# A fitted model's guesses for known or invented materials

Crystal & Symmetry & System & Theory & Remark & Result \\
\hline
amorphous SiO$_{2}$/HfO$_{2}$ with a mixed-oxide dipole layer (50% V, 50% Y, 3.6×10¹⁴ cations/cm²) & - & - & ML-r²SCAN & a learned potential made the glass; this method failed a lab check; the HfO2 is largely crystalline & Vth change -0.237 V \\
rhombohedral Mg$_{4}$TiTa$_{3}$N$_{8}$ & R$\bar{3}$m, no. 166 & (01$\bar{1}$2) face & ML-r²SCAN & - & workfunction 2.59 eV \\
tetragonal Ba$_{2}$LiLaZr$_{2}$N$_{8}$ & P$\bar{4}$2m, no. 111 & - & ML-r²SCAN & - & enthalpy of formation -1.09 eV per atom \\
a-Ta$_{19.1}$Mg$_{8.6}$Hf$_{3.6}$Zr$_{1.7}$O$_{67}$ & - & - & ML-r²SCAN & a learned potential made the glass & static dielectric constant 17.4 \\
Ni2VO3(TaO4) & Cm & - & ML-r²SCAN and HSE06 & - & static relative permittivity 13.6 \\
hexagonal YNiGa & P$\bar{6}$2m, no. 189 & - & ML-r²SCAN & - & ħω_p 3.89 eV \\
monoclinic Zn$_{4}$MnGaC$_{6}$ & C2/m, no. 12 & (132) face & ML-BEEF-vdW, on RPBE's structures & - & BEEF-vdW adsorption energy of CO -0.64 eV \\
orthorhombic CH$_{5}$N$_{5}$O & Fdd2, no. 43 & - & ML-r²SCAN+rVV10 & - & effective mass of electrons 7.1 m_0 \\
face-centered cubic platinum(110) contact on tetragonal InGaSb$_{2}$(100) [zincblende (110)] & - & - & ML-r²SCAN+rVV10 with HSE06 band edges & this method failed a lab check & Schottky barrier Φ$_{n}$ -0.03 eV \\
CsSrSbO3 & P213 & - & ML-r²SCAN+rVV10 & - & enthalpy of formation -2.15 eV per atom \\
rhombohedral cadmium cyanamide (01$\bar{1}$2)/rhombohedral RbSmSe$_{2}$(10$\bar{1}$4) heterojunction, lattice match 2 & - & - & ML-r²SCAN+rVV10 with HSE06 band edges & 4f levels left out & valence band discontinuity ΔE$_{v}$ (positive if higher in the film) -0.59 eV \\
cubic strontia (SrO) & Fm$\bar{3}$m, no. 225 & Sr$_\text{i}$ diffusion, ion charge: 2, path: the easiest & ML-HSE06 on a learned potential's paths & - & migration energy barrier 0.54 eV \\